Learned estimates of DFT results for known or invented materials (not first-principles results)

When tetragonal TiInN<sub>2</sub> [P-42m] is calculated with ML-DFT-r2SCAN, the predicted band gap is 0.0 eV.
When zirconia with a MoOs metal gate is calculated with ML-DFT-r2SCAN (remark: a learned potential made the glass; this method failed a lab check), the effective work function is 4.2 eV.
When rhombohedral Ac6US12(13-41) [R-3] (from the bulk band edges) is calculated with ML-DFT-HSE06, the ionization energy is 5.9 eV.
We ran ML-DFT-r2SCAN on LiMg2TcN4 [P-1] and found that its mean electron mass is 1.8 m_e.
When the Te self-interstitial in orthorhombic ordered CdTe<sub>0.2</sub>Se<sub>0.8</sub> [Imm2] is calculated with ML-DD-RSH-CAM (remark: further charges may be stable), the transition level above valence band (+1/0) is 0.6 eV.
We ran ML-r²SCAN+rVV10 with HSE06 band edges on molybdenum (110)/carbon (110) (diamond structure) and found that its electron barrier is 4.1 eV.
When H-terminated diamond (111) covered by ZrPt<sub>3</sub> is calculated with ML-r²SCAN with HSE06 band edges (remark: this method failed a lab check), the electron barrier is 4.6 eV.
We ran ML-r²SCAN+rVV10 on the (010) surface of Li2In2SiSe6 [Cc] and found that its surface energy is 0.5 J/m2.
We ran ML-r²SCAN, quasi-harmonic to first order on orthorhombic molybdenum monoboride (MoB) [Cmcm] and found that its mean linear thermal expansion at 300 K by r2SCAN is 6 10⁻⁶/K.
When the (010) surface of V3SiTe6 [Pnma] is calculated with ML-r²SCAN+rVV10, the work function is 5.0 eV.
We ran ML-r²SCAN+rVV10 with HSE06 band edges on a Td-MoTe<sub>2</sub> contact to ML MoSSe (Se side down) (remark: this method failed a lab check) and found that its electron barrier is 1.1 eV.
We ran ML-HSE06 with spin–orbit coupling on an Al<sub>0.1875</sub>Ga<sub>0.8125</sub>As/GaP<sub>0.8125</sub>Sb<sub>0.1875</sub> heterostructure, coherently strained to (001)-oriented GaAs (remark: this method failed a lab check) and found that its hole barrier from the first layer into the second is -0.1 eV.
We ran ML-r²SCAN+rVV10 with HSE06 band edges on indium phosphide (110) (F-43m) on top of copper gallium sulfide (101) (I-42d) and found that its valence offset (film less substrate) is 0.1 eV.
We ran ML-DFT-r2SCAN on Ti2GaNi7Sn2Pd4 [P-62m] and found that its shear modulus is 61 GPa.
When P213 RuSi(110) on Pm-3m KZnF3(110) is calculated with ML-r²SCAN+rVV10 with HSE06 band edges, the valence offset (film less substrate) is 3.9 eV.
We ran ML-r²SCAN+rVV10 on amorphous Si50B31Ge19 oxynitride with 28% N (remark: a learned potential made the glass) and found that its Young's modulus is 79 GPa.
When monoclinic TiAg<sub>6</sub>Ga<sub>2</sub> [C2/m] is calculated with ML-DFT-r2SCAN, the shear modulus is 29 GPa.
We ran ML-DFT-r2SCAN on tetragonal Cs<sub>3</sub>Sr<sub>2</sub>F<sub>7</sub> [I4/mmm] and found that its bulk modulus is 37 GPa.
We ran ML-DFT-r2SCAN on tetragonal BaZn<sub>4</sub>BeSiTe<sub>4</sub> [P4/nmm] and found that its bulk modulus is 47 GPa.
When a vacant Sc site in tetragonal ScHGeS<sub>4</sub> [I-4] (under the most favorable growth conditions for the defect) is calculated with ML-r²SCAN with HSE06 band edges (remark: further charges may be stable), the formation energy with Fermi level in mid gap is 1.7 eV.
We ran ML-DFT-r2SCAN on cubic Y<sub>4</sub>MnGa<sub>12</sub> [Im-3m] and found that its plasma frequency is 4.0 eV.
We ran ML-r²SCAN+rVV10 with HSE06 band edges on La(001) on Na2O(111) (antifluorite structure) and found that its electron barrier is 0.6 eV.
We ran ML-DFT-r2SCAN on LiZn2InTe4 [I-42m] and found that its energy of formation is -0.7 eV/atom.
We ran ML-r²SCAN+rVV10 on orthorhombic La<sub>7</sub>Ti<sub>4</sub>Ge<sub>14</sub>Pt<sub>10</sub> [Cmmm] and found that its shear modulus is 58 GPa.
When rhombohedral MgGeSe<sub>2</sub> [R-3m] is calculated with ML-DFT-r2SCAN, the energy of formation is -0.8 eV/atom.
We ran ML-DFT-r2SCAN on amorphous yttrium hafnium oxide (Hf/(Y+Hf) = 0.34) (remark: a learned potential made the glass) and found that its static dielectric constant is 19.
When I4/mmm MoSi2(110) on P4/mmm MnGa(001) is calculated with ML-r²SCAN+rVV10 (remark: this method failed a lab check), the work of separation is 3.9 J/m².
We ran ML-DFT-HSE06 on an As antisite on the Y site in tetragonal YAsS<sub>4</sub> [I4<sub>1</sub>/a] (remark: further charges may be stable) and found that its transition level above valence band (0/-1) is 1.8 eV.
When strontium fluoride (111) (Fm-3m)/Ca<sub>2</sub>Ga<sub>2</sub>O<sub>5</sub> (010) (Ima2) is calculated with ML-r²SCAN+rVV10 (remark: this method failed a lab check), the work of separation is 1.1 J/m².
When the (211) surface of MnZn [Pm-3m] is calculated with ML-DFT-r2SCAN, the surface energy is 1.6 J/m2.
When the (10-11) surface of NiO [P63/mmc] is calculated with ML-DFT-r2SCAN, the ionization energy is 4.8 eV.
We ran ML-DFT-HSE06 on hexagonal BaZn(CO<sub>3</sub>)F<sub>2</sub> (0001) [P6<sub>3</sub>/m] (from the bulk band edges) and found that its ionization energy is 7.3 eV.